Machine-learning estimates, not calculations

1. zinc-blende GaP, Ca on Ga's site next to Ca on Ga's site: ML-predicted HSE06 complex binding energy, Ca_Ga(-1) + Ca_Ga(-1) + 2 h⁺ → Ca_Ga–Ca_Ga(0) 0.01 eV
2. ZnS (space group F-43m), Hf interstitial carrying total charge +3, zinc-blende: ML-predicted r2SCAN kinetic barrier to long-range diffusion 1.42 eV
3. wurtzite GaN (space group P63mc), Sr_Ga substitutional defect next to a single H interstitial: ML-predicted HSE06 binding energy evaluated at the conduction band's bottom 0.72 eV
4. diamond-cubic Ge (space group Fd-3m), complex of the In-on-Ge substitution and interstitial K at nearest-neighbour separation: ML-estimated HSE06 binding energy for all-neutral constituents 1.18 eV